Formula & Method & Remark & Effective gate work function φ_m,eff [eV] \\
\hline
Al3Hf electrode on HfO2 & ML-r²SCAN & a learned potential made the glass; this method failed a lab check & 3.50 \\
crystalline WVC2 electrode on HfO2 & ML-r²SCAN & a learned potential made the glass; this method failed a lab check & 4.38 \\
CoSc on amorphous SiO2 & ML-r²SCAN & a learned potential made the glass; this method failed a lab check & 3.30 \\
BaZr electrode on HfO2, with 2 interfacial O atoms per nm² & ML-r²SCAN & a learned potential made the glass; this method failed a lab check & 3.26 \\
Tl3Nb electrode on HfO2 & ML-r²SCAN & a learned potential made the glass; this method failed a lab check & 3.87 \\
WN electrode on HfO2 & ML-r²SCAN & a learned potential made the glass; this method failed a lab check & 4.08 \\
NiOs electrode on HfO2 & ML-r²SCAN & a learned potential made the glass; this method failed a lab check & 4.37 \\
crystalline MoTaN2 electrode on HfO2, with 7 interfacial O atoms per nm² & ML-r²SCAN & a learned potential made the glass; this method failed a lab check & 5.15 \\
crystalline Au3NbN4 electrode on Al2O3, with 7 interfacial O atoms per nm² & ML-r²SCAN & a learned potential made the glass; this method failed a lab check & 5.70 \\
Zn3Ga electrode on HfO2 & ML-r²SCAN & a learned potential made the glass; this method failed a lab check & 3.81 \\
crystalline HfN electrode on HfO2 & ML-r²SCAN & a learned potential made the glass; this method failed a lab check & 3.55 \\
Ba3Ir electrode on HfO2, with 4.5 interfacial O atoms per nm² & ML-r²SCAN & a learned potential made the glass; this method failed a lab check & 3.33 \\
crystalline VWN2 electrode on HfO2 & ML-r²SCAN & a learned potential made the glass; this method failed a lab check & 3.91 \\
largely disordered SiRu electrode on HfSiO4, with 4.5 interfacial O atoms per nm² & ML-r²SCAN & a learned potential made the glass; this method failed a lab check & 4.98 \\
MoMg electrode on SiO2 & ML-r²SCAN & a learned potential made the glass; this method failed a lab check & 3.36 \\
ScHf electrode on HfO2 & ML-r²SCAN & a learned potential made the glass; this method failed a lab check & 3.39 \\